Machine-learning estimates, not calculations

We ran surrogate HSE on the H_{i}–Al_{In} center in ZB InP and found that its binding energy of the complex (energy released on pairing) for Al_{In}^0 + H_{i}^+ ⇌ (Al_{In}-H_{i})^+ is 0.15 eV.
When the F_{i}–Zn_{Si} center in α-quartz SiO2 (space group P3221) is calculated with ML-HSE, the binding energy of the complex (energy released on pairing) for Zn_{Si}^- + F_{i}^- ⇌ (Zn_{Si}-F_{i})^2- is 0.13 eV.
We ran estimated HSE on the N_{i}–Mn_{Sc} center in cubic Sc2O3 and found that its binding energy of the complex (energy released on pairing) for Mn_{Sc}^0 + N_{i}^2+ ⇌ (Mn_{Sc}-N_{i})^2+ is 0.94 eV.
When N on Si's site next to Sn on Ge's site in zinc-blende SiGe (space group F-43m) (an ordered alloy) is calculated with ML-HSE, the binding energy of the complex (energy released on pairing) for Fermi energy at mid-gap is 0.45 eV.
We ran ML-HSE on Re on W's site next to Re on W's site in 2H-WSe2 (space group P63/mmc) and found that its binding energy of the complex (energy released on pairing) for Re_{W}^0 + Re_{W}^+ ⇌ (Re_{W}-Re_{W})^+ is 0.12 eV.
When Be on Zn's site next to Y on Zn's site in ZnTe (space group F-43m) is calculated with ML-HSE, the binding energy of the complex (energy released on pairing) for Be_{Zn}^0 + Y_{Zn}^+ ⇌ (Be_{Zn}-Y_{Zn})^+ is 0.18 eV.
When a vacancy of Si next to interstitial Na in diamond cubic Si (space group Fd-3m) is calculated with ML-HSE, the binding energy of the complex (energy released on pairing) for V_{Si}^2- + Na_{i}^+ + e⁻ ⇌ (V_{Si}-Na_{i})^2- is 1.46 eV.
When the N_{P}–F_{P} center in zincblende GaP is calculated with ML-HSE, the binding energy of the complex (energy released on pairing) for F_{P}^2- + N_{P}^0 ⇌ (F_{P}-N_{P})^2- is 0.46 eV.
When the Sc_{Al}–Be_{Al} center in wurtzite AlN is calculated with ML-predicted HSE, the binding energy of the complex (energy released on pairing) for neutral defects is 0.12 eV.
We ran ML-predicted HSE on the Fe_{i}–La_{Hf} center in m-HfO2 and found that its binding energy of the complex (energy released on pairing) for La_{Hf}^- + Fe_{i}^2- ⇌ (La_{Hf}-Fe_{i})^3- is 0.06 eV.
When the V_{Be}–Li_{Be} center in alpha-BeO is calculated with estimated HSE, the binding energy of the complex (energy released on pairing) for Li_{Be}^- + V_{Be}^2- ⇌ (Li_{Be}-V_{Be})^3- is -1.16 eV.
When Na on Ga's site next to Ti on Ga's site in zinc-blende GaAs (space group F-43m) is calculated with ML-HSE, the binding energy of the complex (energy released on pairing) for neutral defects is 1.06 eV.